Machine-learning estimates, not calculations

ML-predicted HSE06 hybrid DFT predicts that K on La's site next to a vacancy of O in hexagonal La2O3 (space group P-3m1) has a binding energy (positive if they attract) (K_La(-2) + v_O(+1) → K_La–v_O(-1)) of 0.54 eV.
ML-HSE06 hybrid DFT predicts that the Cu$_{i}$–Si$_{N}$ pair in GaN has a binding energy (positive if they attract) (Si_N(+1) + Cu_i(+2) → Si_N–Cu_i(+3)) of 0.05 eV.
surrogate HSE06 hybrid DFT gives the Sn$_{Ga}$–In$_{Ga}$ pair in AsGa a binding energy (positive if they attract) (Fermi level at the conduction band's bottom) of -0.02 eV.
ML-predicted HSE06 hybrid DFT predicts that the Si$_{Al}$–Mo$_{Al}$ pair in sapphire (Al$_{2}$O$_{3}$) has a binding energy (positive if they attract) (Mo_Al(-2) + Si_Al(+1) → Mo_Al–Si_Al(-1)) of 1.57 eV.
ML-predicted HSE06 hybrid DFT gives the Na$_{i}$–Se$_{O}$ pair in alpha-quartz O$_{2}$Si a binding energy (positive if they attract) (Fermi level at the conduction band's bottom) of 1.22 eV.
ML-HSE06 hybrid DFT predicts that Sb on C's site next to Sc on C's site in 4H-SiC (space group P63mc) has a binding energy (positive if they attract) (Sb_C(+1) + Sc_C(+1) → Sb_C–Sc_C(+2)) of 0.46 eV.
ML-estimated HSE06 hybrid DFT predicts that the W$_{Hf}$–Te$_{O}$ pair in m-HfO$_{2}$ has a binding energy (positive if they attract) (Te_O(0) + W_Hf(+2) → Te_O–W_Hf(+2)) of 0.88 eV.
ML-HSE06 hybrid DFT gives interstitial Na next to interstitial vanadium (V, which isn't a vacancy) in rutile SnO2 (space group P42/mnm) a binding energy (positive if they attract) (between neutral defects) of 0.36 eV.
ML-estimated HSE06 hybrid DFT gives the Mg$_{Zn}$–As$_{O}$ pair in GaInO$_{4}$Zn (space group P2/m) (ordered alloy) a binding energy (positive if they attract) (between neutral defects) of -0.15 eV.
ML-HSE06 hybrid DFT predicts that the P$_{Ge}$–Be$_{Ge}$ pair in Ge has a binding energy (positive if they attract) (Be_Ge(-2) + P_Ge(+1) → Be_Ge–P_Ge(-1)) of 0.74 eV.
estimated HSE06 hybrid DFT predicts that the Li$_{i}$–Li$_{i}$ pair in Si has a binding energy (positive if they attract) (between neutral defects) of -0.03 eV.
surrogate HSE06 hybrid DFT predicts that the Li$_{i}$–Cl$_{O}$ pair in monoclinic Ga$_{2}$O$_{3}$ has a binding energy (positive if they attract) (Fermi level at the conduction band's bottom) of -0.35 eV.